1. AgNbO3/NaNb0.75Sb0.25O3 on PbZr0.5Hf0.5O3(001): an ML model of a dielectric-dependent hybrid with spin–orbit coupling (remark: this method failed a lab check) electron barrier from the first layer into the second 0.1 eV
2. Sr0.5Pb0.5HfO3/KTaO3 heterojunction, strained to PbSnO3 (001): an ML model of a dielectric-dependent hybrid with spin–orbit coupling (remark: this method failed a lab check) electron barrier from the first layer into the second -1.4 eV
3. β-Al1.25In0.5Ga0.25O3/β-Al0.5In0.25Ga1.25O3 heterojunction, strained to β-Al1.5Ga0.5O3 (−201): an ML model of a dielectric-dependent hybrid with spin–orbit coupling (remark: this method failed a lab check) electron barrier from the first layer into the second -0.3 eV
4. BaTiO3/Ba0.5Pb0.5TiO3 heterojunction, strained to La0.5Y0.5ScO3 (001): an ML model of a dielectric-dependent hybrid with spin–orbit coupling (remark: this method failed a lab check) electron barrier from the first layer into the second 0.0 eV
5. SrSnO3/AgTaO3 heterojunction, strained to KNbO3 (001): an ML model of a dielectric-dependent hybrid with spin–orbit coupling (remark: this method failed a lab check) electron barrier from the first layer into the second -0.1 eV
6. β-In0.5Ga1.5O3/β-AlIn0.25Ga0.75O3 heterojunction, strained to β-Al0.25Ga1.75O3 (−201): an ML model of a dielectric-dependent hybrid with spin–orbit coupling (remark: this method failed a lab check) electron barrier from the first layer into the second 0.8 eV
7. β-Al1.25In0.25Ga0.5O3/β-Al1.25Ga0.75O3 on β-Al1.25Ga0.75O3(−201): an ML model of a dielectric-dependent hybrid with spin–orbit coupling (remark: this method failed a lab check) electron barrier from the first layer into the second 0.4 eV
8. PbHf0.75Sn0.25O3/CaZr0.75Hf0.25O3 heterojunction, strained to BiYO3 (001): an ML model of a dielectric-dependent hybrid with spin–orbit coupling (remark: this method failed a lab check) electron barrier from the first layer into the second 1.7 eV
9. β-Al1.5Ga0.5O3/β-In0.25Ga1.75O3 on β-Ga2O3(010): an ML model of a dielectric-dependent hybrid with spin–orbit coupling (remark: this method failed a lab check) electron barrier from the first layer into the second -1.7 eV
10. La0.5Y0.5InO3/BaSnO3 on Sr0.5Ca0.5HfO3(001): an ML model of a dielectric-dependent hybrid with spin–orbit coupling (remark: this method failed a lab check) electron barrier from the first layer into the second -2.1 eV
11. KNbO3/LaLuO3 heterojunction, strained to KTa0.25Nb0.75O3 (001): an ML model of a dielectric-dependent hybrid with spin–orbit coupling (remark: this method failed a lab check) electron barrier from the first layer into the second 3.9 eV
12. SrZrO3/CaZr0.5Sn0.5O3 heterojunction, strained to LaInO3 (001): an ML model of a dielectric-dependent hybrid with spin–orbit coupling (remark: this method failed a lab check) electron barrier from the first layer into the second 0.3 eV
13. CaSn0.5Ge0.5O3/BiAl0.25Sc0.75O3 heterojunction, strained to SrTiO3 (001): an ML model of a dielectric-dependent hybrid with spin–orbit coupling (remark: this method failed a lab check) electron barrier from the first layer into the second 0.3 eV
14. β-Al0.75In0.5Ga0.75O3/β-AlIn0.5Ga0.5O3 on β-Al0.75In0.25GaO3(001): an ML model of a dielectric-dependent hybrid with spin–orbit coupling (remark: this method failed a lab check) electron barrier from the first layer into the second 0.1 eV
15. β-AlGaO3/β-Ga2O3 heterojunction, strained to β-Al0.5In0.5GaO3 (−201): an ML model of a dielectric-dependent hybrid with spin–orbit coupling (remark: this method failed a lab check) electron barrier from the first layer into the second -0.8 eV
16. KTaO3/Sr0.5Pb0.5Zr0.5Sn0.5O3 heterojunction, strained to SrZr0.75Ge0.25O3 (001): an ML model of a dielectric-dependent hybrid with spin–orbit coupling (remark: this method failed a lab check) electron barrier from the first layer into the second 1.3 eV
17. LaAl0.75Sc0.25O3/NaTaO3 heterojunction, strained to AgNbO3 (001): an ML model of a dielectric-dependent hybrid with spin–orbit coupling (remark: this method failed a lab check) electron barrier from the first layer into the second -1.9 eV
18. β-AlGaO3/β-Al1.5Ga0.5O3 on β-Ga2O3(001): an ML model of a dielectric-dependent hybrid with spin–orbit coupling (remark: this method failed a lab check) electron barrier from the first layer into the second 0.4 eV
19. SrZrO3/KTaO3 heterojunction, strained to LaIn0.25Y0.75O3 (001): an ML model of a dielectric-dependent hybrid with spin–orbit coupling (remark: this method failed a lab check) electron barrier from the first layer into the second -1.9 eV
20. Ba0.5Ca0.5HfO3/CaZr0.75Sn0.25O3 on BaHf0.25Ti0.75O3(001): an ML model of a dielectric-dependent hybrid with spin–orbit coupling (remark: this method failed a lab check) electron barrier from the first layer into the second 0.3 eV
21. β-In0.5Ga1.5O3/β-Al0.75Ga1.25O3 heterojunction, strained to β-In0.25Ga1.75O3 (010): an ML model of a dielectric-dependent hybrid with spin–orbit coupling (remark: this method failed a lab check) electron barrier from the first layer into the second 1.1 eV
22. BaHf0.5Ti0.5O3/SrSnO3 heterojunction, strained to PbZr0.75Sn0.25O3 (001): an ML model of a dielectric-dependent hybrid with spin–orbit coupling (remark: this method failed a lab check) electron barrier from the first layer into the second -0.7 eV
23. β-Al0.5In0.5GaO3/β-Al0.25In0.25Ga1.5O3 heterojunction, strained to β-In0.25Ga1.75O3 (001): an ML model of a dielectric-dependent hybrid with spin–orbit coupling (remark: this method failed a lab check) electron barrier from the first layer into the second 0.0 eV
24. SrSnO3/NaSbO3 heterojunction, strained to LaScSe3 (001): an ML model of a dielectric-dependent hybrid with spin–orbit coupling (remark: this method failed a lab check) electron barrier from the first layer into the second -1.5 eV
25. NaTa0.25Nb0.75O3/KTa0.25Nb0.75O3 on NdScO3(001): an ML model of a dielectric-dependent hybrid with spin–orbit coupling (remark: this method failed a lab check) electron barrier from the first layer into the second -0.3 eV
26. LaYO3/KNb0.25Sb0.75O3 heterojunction, strained to NdScO3 (001): an ML model of a dielectric-dependent hybrid with spin–orbit coupling (remark: this method failed a lab check) electron barrier from the first layer into the second -4.0 eV
27. LaGa0.25Y0.75O3/Ba0.5Pb0.5Hf0.5Ti0.5O3 heterojunction, strained to Ca0.5Pb0.5Zr0.5Sn0.5O3 (001): an ML model of a dielectric-dependent hybrid with spin–orbit coupling (remark: this method failed a lab check) electron barrier from the first layer into the second -2.4 eV
28. KTaO3/SrHfO3 heterojunction, strained to Ca0.5Pb0.5Zr0.5Hf0.5O3 (001): an ML model of a dielectric-dependent hybrid with spin–orbit coupling (remark: this method failed a lab check) electron barrier from the first layer into the second 2.4 eV
29. NaTaO3/LaScO3 on K0.5Ag0.5TaO3(001): an ML model of a dielectric-dependent hybrid with spin–orbit coupling (remark: this method failed a lab check) electron barrier from the first layer into the second 2.2 eV
30. β-Al0.75Ga1.25O3/β-Al1.5In0.5O3 heterojunction, strained to β-Al0.75In0.25GaO3 (−201): an ML model of a dielectric-dependent hybrid with spin–orbit coupling (remark: this method failed a lab check) electron barrier from the first layer into the second 0.4 eV
31. β-In0.25Ga1.75O3/β-Al1.25Ga0.75O3 heterojunction, strained to β-Sc2O3 (001): an ML model of a dielectric-dependent hybrid with spin–orbit coupling (remark: this method failed a lab check) electron barrier from the first layer into the second 1.3 eV
32. Ba0.5Pb0.5Hf0.25Ti0.75O3/CaZrO3 heterojunction, strained to Ba0.5Pb0.5SnO3 (001): an ML model of a dielectric-dependent hybrid with spin–orbit coupling (remark: this method failed a lab check) electron barrier from the first layer into the second 2.3 eV